Estimates from a network trained on simulations for possibly hypothetical materials (not calculations):

ML-r2SCAN gives AlMoO4 in No. 12 an electron–LO-phonon coupling constant αe of 3.7. ML-r2SCAN predicts that lutetium aluminum garnet in No. 230 has an electron–LO-phonon coupling constant αe of 2.7. ML-r2SCAN predicts that Sr3Al2Si3O12 in Ia-3d has an electron–LO-phonon coupling constant αe of 2.0. ML-r2SCAN predicts that RaPt(BO3)2 in No. 148 has an electron–LO-phonon coupling constant αe of 3.6. ML-r2SCAN gives Rb2O2H2SeCl4 in No. 36 an electron–LO-phonon coupling constant αe of 7. ML-r2SCAN+rVV10 and r2SCAN gives Rb6GdTh3I15Cl7 in No. 2 an electron–LO-phonon coupling constant αe of 14. ML-r2SCAN predicts that Ba2Zn(BO3)2 in No. 166 has an electron–LO-phonon coupling constant αe of 2.5. ML-r2SCAN+rVV10 and r2SCAN gives BiAsF8 in No. 11 an electron–LO-phonon coupling constant αe of 6. ML-r2SCAN+rVV10 and r2SCAN predicts that BaHfSe3 in No. 14 has an electron–LO-phonon coupling constant αe of 1.5. ML-r2SCAN+rVV10 and r2SCAN gives CdIn2SeS3 in No. 55 an electron–LO-phonon coupling constant αe of 0.5. ML-r2SCAN predicts that BaPt(BS3)2 in No. 148 has an electron–LO-phonon coupling constant αe of 1.4. ML-r2SCAN predicts that Sr2Sc2O5 in C2/c has an electron–LO-phonon coupling constant αe of 3.0. ML-r2SCAN predicts that LiAlHO in P2/m has an electron–LO-phonon coupling constant αe of 1.3. ML-r2SCAN predicts that Rb3RhO3 in No. 12 has an electron–LO-phonon coupling constant αe of 10. ML-r2SCAN+rVV10 and r2SCAN gives Rb2SrCdSb2 in No. 26 an electron–LO-phonon coupling constant αe of 0.5. ML-r2SCAN predicts that Al17AsO26 in No. 148 has an electron–LO-phonon coupling constant αe of 5.